ML-HSE gives RuTi2O6 [Fddd] an estimated band gap with SOC of 1.5 eV.